Output of a DFT surrogate for materials that may not exist (not first-principles results)

At the ML-r2SCAN+rVV10 level, monolayer MoSSe (Se side down) on As(01-12) shows a W$_{ad}$ (unrelaxed) of 0.38 J/m^2. At the ML-r²SCAN level, Cs$_8$Y$_4$Ni$_3$S$_9$ (P2/c) shows a ΔH$_f$ of -1.49 eV atom⁻¹. According to ML-r2SCAN with HSE06 band edges, ScRu on Si(111), with segregated Ca (remark: this method failed a lab check) has an electron barrier height of 0.34 eV. According to ML-r²SCAN, AuCu3 on InAlP2(001) has an interface energy per unit area of 0.79 J/m^2.